Estimates, from a fitted model

Columns: ML-estimated electronic permittivity; ML-estimated hardness [GPa]; ML-estimated Debye temperature θ_D [K]; ML-estimated average atomic volume [Å³]; ML-estimated thermal conductivity k [W/(m K)]
aluminum potassium antimonide AlK6Sb3 = 6.2 1.22 171 37.3 0.78
anti-bixbyite cadmium nitride = 10 3.96 280 15.51 6.8
aluminum indium nitride Al0.76In0.24N (P6_3mc, no. 186) = 4.6 13.7 697 11.51 21.2
Mg2MnTe2Se = 5.7 1.42 207 29.0 1.52
MgSi0.9Sn0.1P2 = 7.7 7.6 425 21.1 11.9
praseodymium niobium oxide Pr3NbO7 = 4.6 7.1 415 14.50 0.93
strontium gallium fluoride SrGaF5 = 2.1 2.57 342 13.52 2.06
molybdenum indium sulfide Mo4InS8 = 11 6.0 332 18.40 4.78